Learned estimates of DFT results (not calculations)

Within ML-r2SCAN with hybrid band edges, a film of amorphous Sc₀.₉Hf₀.₁O₁.₅₅ on GaN (remark: a learned potential made the glass; this method failed a lab check) is found to have an electron barrier height of 1.7 eV. Sr₃PtFe₂ (space group Pnma, #62) was studied in ML-r2SCAN, where its modulus of rigidity (G) equals 16 GPa. SnTaO3N (space group Cm) was studied in ML-r2SCAN, where its valence-band hole effective mass equals 2.2 m0. SrGeIrO₆ (space group P312, #149) was studied in ML-r2SCANh, where its high-frequency dielectric constant equals 5.0. Within ML-r2SCAN on a learned potential's paths, Sr hopping between interstitial positions in Sr₂ZrGeO₆ (space group Fm3̄m, #225) (ion charge: 2, path: the easiest) is found to have an E_m of 1.2 eV. Within ML-HSE06 on a learned potential's paths, Mg vacancy (V_Mg) diffusion in ordered Mg₀.₅Zn₀.₅SiN₂ (space group Pmn2₁, #31) (ion charge: 2, path: the easiest) is found to have an E_m of 1.0 eV. A neutral Cu vacancy in CuAl5 (space group P4/mmm) (Cu-rich) was studied in ML-r2SCAN+rVV10, where its E_f equals 0.6 eV. Within ML-r2SCAN, the Gd₂Cr₃O₁₂ (112̄) surface (space group C2/c, #15) is found to have a surface energy γ of 0.5 J/m2.